Estimates for ideal, clean interfaces

compound & method & work of interfacial separation [J m⁻²] \\
\hline
P-6m2 ZrTe(10-11) on Pmmn CuTe(001) & estimated r2SCAN+rVV10 & 1.3 \\
TmTl (110)/YPt$_2$ (110) & estimated r2SCAN+rVV10 & 3.1 \\
R32 Ni3S2(10-11) on Fm-3m TaN(100) & estimated r2SCAN+rVV10 & 1.8 \\
LiGa (110)/LaZn (110) & estimated r2SCAN+rVV10 & 1.6 \\